crystal & functional & remark & estimated Tauc gap [eV] \\
\hline
amorphous P56S20Hf16Ag8 & ML-r2SCAN with HSE06's shift & a learned potential made the glass; this method failed a lab check & 1.46 \\
amorphous antimony-sulfur (62 at.% Sb and 38 at.% S) & ML-r2SCAN with HSE06's shift & a learned potential made the glass; this method failed a lab check & 0.57 \\
amorphous Si-K-Ga-O (cation ratio Si:K:Ga = 55:28:17) & ML-r2SCAN with HSE06's shift & a learned potential made the glass; this method failed a lab check & 5.27 \\
amorphous Zr65P20Ta15 oxide & ML-r2SCAN with HSE06's shift & a learned potential made the glass; this method failed a lab check & 5.08 \\
amorphous Sn55Hf30B9Si6 oxynitride with 8% N & ML-r2SCAN with HSE06's shift & a learned potential made the glass; this method failed a lab check & 3.20 \\
amorphous Si49Ta33Bi18 oxide & ML-r2SCAN with HSE06's shift & a learned potential made the glass; this method failed a lab check & 4.77 \\
amorphous Si23.5Zn20.8O31.8N24 & ML-r2SCAN with HSE06's shift & a learned potential made the glass; this method failed a lab check & 3.66 \\
amorphous Ti-Ta-Zn-O (cation ratio Ti:Ta:Zn = 63:24:13) & ML-r2SCAN with HSE06's shift & a learned potential made the glass; this method failed a lab check & 4.14 \\
amorphous Ti-Hf-Al-O (cation ratio Ti:Hf:Al = 62:34:4) & ML-r2SCAN with HSE06's shift & a learned potential made the glass; this method failed a lab check & 4.13 \\
amorphous Y-doped P2O5 (13 cation % Y) & ML-r2SCAN with HSE06's shift & a learned potential made the glass; this method failed a lab check & 7.23 \\
amorphous Al-Hf-Nb-O (cation ratio Al:Hf:Nb = 52:34:14) & ML-r2SCAN with HSE06's shift & a learned potential made the glass; this method failed a lab check & 4.44 \\
amorphous (Bi0.56B0.44)2O3 & ML-r2SCAN with HSE06's shift & a learned potential made the glass; this method failed a lab check & 3.76 \\
amorphous gallium-arsenic (32 at.% Ga and 68 at.% As) & ML-r2SCAN with HSE06's shift & a learned potential made the glass; this method failed a lab check & 1.14 \\
amorphous Ga-Sn-Ge-O (cation ratio Ga:Sn:Ge = 47:31:22) & ML-r2SCAN with HSE06's shift & a learned potential made the glass; this method failed a lab check & 2.90 \\
amorphous Ga-Ta-O (cation ratio Ga:Ta = 53:47) & ML-r2SCAN with HSE06's shift & a learned potential made the glass; this method failed a lab check & 4.83 \\
amorphous Ti-Ga-O (cation ratio Ti:Ga = 65:35) & ML-r2SCAN with HSE06's shift & a learned potential made the glass; this method failed a lab check & 4.14 \\
amorphous Zr-Ta-Y-O (cation ratio Zr:Ta:Y = 43:34:23) & ML-r2SCAN with HSE06's shift & a learned potential made the glass; this method failed a lab check & 4.92 \\
amorphous tungsten-germanium-sulfur (11 at.% W, 30 at.% Ge and 59 at.% S) & ML-r2SCAN with HSE06's shift & a learned potential made the glass; this method failed a lab check & 1.74 \\
amorphous Si59Ge32Ba9 oxide & ML-r2SCAN with HSE06's shift & a learned potential made the glass; this method failed a lab check & 5.58 \\
amorphous silver-tellurium-selenium (12 at.% Ag, 11 at.% Te and 77 at.% Se) & ML-r2SCAN with HSE06's shift & a learned potential made the glass; this method failed a lab check & 0.82 \\
amorphous Ge-Zn-W-O (cation ratio Ge:Zn:W = 45:40:15) & ML-r2SCAN with HSE06's shift & a learned potential made the glass; this method failed a lab check & 4.14 \\
amorphous Si27.4Al9.1O53.3N10.2 & ML-r2SCAN with HSE06's shift & a learned potential made the glass; this method failed a lab check & 6.01 \\
amorphous germanium-tellurium-selenium (31 at.% Ge, 44 at.% Te and 25 at.% Se) & ML-r2SCAN with HSE06's shift & a learned potential made the glass; this method failed a lab check & 0.76 \\
amorphous B-Mg-O (cation ratio B:Mg = 68:32) & ML-r2SCAN with HSE06's shift & a learned potential made the glass; this method failed a lab check & 6.92 \\
amorphous barium-tellurium (41 at.% Ba and 59 at.% Te) & ML-r2SCAN with HSE06's shift & a learned potential made the glass; this method failed a lab check & 2.04 \\
amorphous zirconium-silver-tellurium (48 at.% Zr, 28 at.% Ag and 24 at.% Te) & ML-r2SCAN with HSE06's shift & a learned potential made the glass; this method failed a lab check & 2.08 \\
amorphous Ge29S64Se7 & ML-r2SCAN with HSE06's shift & a learned potential made the glass; this method failed a lab check & 2.31 \\
amorphous (Hf0.42Si0.34Zr0.24)O2 & ML-r2SCAN with HSE06's shift & a learned potential made the glass; this method failed a lab check & 5.55 \\
amorphous Mo83Ge11Pb6 oxide & ML-r2SCAN with HSE06's shift & a learned potential made the glass; this method failed a lab check & 3.96 \\
amorphous zirconium-arsenic-phosphorus-selenium (13 at.% Zr, 16 at.% As, 4 at.% P and 67 at.% Se) & ML-r2SCAN with HSE06's shift & a learned potential made the glass; this method failed a lab check & 1.58 \\
amorphous Si-K-P-Na-O (cation ratio Si:K:P:Na = 57:25:10:8) & ML-r2SCAN with HSE06's shift & a learned potential made the glass; this method failed a lab check & 6.30 \\
amorphous Ti-Mg-O (cation ratio Ti:Mg = 65:35) & ML-r2SCAN with HSE06's shift & a learned potential made the glass; this method failed a lab check & 4.21 \\